Estimated by a model fitted to DFT

Calculations on a complex of a Cl_C substitution and a Cr interstitial in 4H-SiC with estimated HSE06 yield a stabilization energy of the pair in Cl_C(+1) + Cr_i(0) → Cl_C–Cr_i(+1) of 1.51 eV. With surrogate HSE06, we obtain for the first-neighbour pair formed by one Fe atom in an interstitial position and one O atom in an interstitial position in silicon a E_B (neutral) of 0.43 eV. Calculations on interstitial Li and substitutional Lu on the Al site on neighbouring sites in wurtzite AlN with estimated HSE06 yield a binding energy of the pair in charge state -1 of 0.84 eV. With surrogate HSE06, we obtain for a nearest-neighbor pair of a Li interstitial and S in place of one O atom in alpha-Al2O3 [R-3c] a binding energy of the pair in charge state +5 of -1.05 eV. Calculations on the first-neighbour pair formed by an interstitial Cl atom and Ag substituting for Zn in wurtzite ZnO with estimated HSE06 yield a binding energy (positive if they attract) (between neutral defects) of 2.31 eV. With surrogate HSE06, we obtain for interstitial nitrogen beside carbon on the silicon site in α-quartz SiO2 [P3221] an energy gain upon C_Si(0) + N_i(-1) → C_Si–N_i(-1) of 1.22 eV. Calculations on Be on the Ca site next to Na at a Ca site in CaF2 [Fm-3m] with ML-estimated HSE06 yield a binding energy of the pair in charge state -3 of -0.55 eV. Calculations on the nearest-neighbour pair of Be at a site normally held by Si and Na on the Si sublattice in beta-Si3N4 with estimated HSE06 yield a binding energy of the pair in charge state -3 of -0.15 eV. Calculations on the W_Hf-V_O complex in HfO2 [Pca21] with ML-predicted HSE06 yield a binding energy for W_Hf(-2) + v_O(0) → W_Hf–v_O(-2) of 1.58 eV. With surrogate HSE06, we obtain for B on Ga's site next to interstitial K in wurtzite GaN [P63mc] a binding energy for E_F pinned at mid-gap of 0.34 eV. Calculations on a substitutional As impurity next to a substitutional vanadium impurity in cubic diamond (C) with ML-HSE yield a binding energy E$_b$ (($\mathrm{As_{C}}$–$\mathrm{vanadium_{C}}$)$^{+}$ formed from $\mathrm{As_{C}}^{+}$ + $\mathrm{vanadium_{C}}^{0}$, energy released on pairing) of -0.33 eV. With ML-HSE06, we obtain for the C_O-Ni_i complex in tetragonal SrTiO3 a neutral-state association energy of 0.98 eV. Calculations on a Cu atom at an interstitial site beside substitutional N on the S sublattice in 2H-WS2 with ML-HSE06 yield a neutral complex dissociation energy of 2.28 eV. Calculations on a Ta atom occupying a Sn site next to Y on the Sn site in rutile SnO2 with ML-HSE06 yield a binding energy of the pair in charge state +1 of 0.43 eV. With estimated HSE06, we obtain for a nearest-neighbor pair of an Y atom occupying a La site and a Mg_La substitution in A-type La2O3 a fixed-charge binding energy (q = +1) of 0.31 eV. With ML-HSE06, we obtain for a F interstitial beside an O vacancy in monoclinic ZrO2 a binding energy (attraction positive) for v_O(+2) + F_i(0) → v_O–F_i(+2) of 0.87 eV. With ML-HSE06, we obtain for an Ag atom occupying a W site paired with Lu substituting for W in bulk 2H-WSe2 a binding energy of the pair in charge state -3 of 0.04 eV. Calculations on the Mo_Ga-V_O complex in β-Ga2O3 with surrogate HSE06 yield a pair binding energy (Mo_Ga(+3) + v_O(+2) → Mo_Ga–v_O(+5)) of -1.85 eV. Calculations on C on Zr's site next to Zn on Hf's site in HfZrO4 [Pc] (an ordered alloy) with ML-predicted HSE06 yield a complex binding energy with E_F at the conduction band's bottom of -0.67 eV. Calculations on C on the B sublattice as a nearest neighbour of Ag at a site normally held by B in hexagonal BN with ML-estimated HSE06 yield a binding energy (positive if they attract) (Ag_B(-2) + C_B(+1) → Ag_B–C_B(-1)) of 2.69 eV. With ML-predicted HSE06, we obtain for Sn substituting for Zn next to Se substituting for S in cubic ZnS a binding energy (positive if they attract) (Se_S(0) + Sn_Zn(+2) → Se_S–Sn_Zn(+2)) of 0.12 eV. With surrogate HSE06, we obtain for the nearest-neighbour pair of an interstitial Na atom and substitutional Mg on the Zn site in InGaZnO4 [P2/m] (an ordered alloy) a binding energy with the Fermi level at mid-gap of -0.01 eV. Calculations on C on In's site next to F on P's site in zinc-blende InP with ML-estimated HSE06 yield a pair binding energy (C_In(-1) + F_P(0) → C_In–F_P(-1)) of 1.86 eV. With ML-predicted HSE06, we obtain for a Be_i interstitial beside substitutional fluorine on the germanium sublattice in zinc-blende SiGe (an ordered alloy) a binding energy in the neutral charge state of 1.83 eV.